formula; symmetry; system; method; remark; result
triclinic Sn₃CeO₈; P1̄, triclinic; -; ML-r²SCAN; without LO-TO splitting; maximum zone-center phonon frequency (no LO-TO splitting) 717 cm^-1
orthorhombic CrSc₂ZnO₆; Pmc2₁, orthorhombic; 300 K; ML-r²SCAN+U; -; k_L (no isotope scattering) 3.8 W/m·K